Rough figures, taken from calculations and perturbed at random

ZrO2 (space group P21/c), interstitial Pd diffusion, monoclinic, charge +2 | approximate r2SCAN | diffusion barrier (within the (1 0 0) plane) 3.37 eV
AlN (space group P63mc), migration of interstitial Hf, wurtzite, charge +2 | approximate r2SCAN | energy barrier for diffusion (excluding formation) (within the (0 0 1) plane) 2.8 eV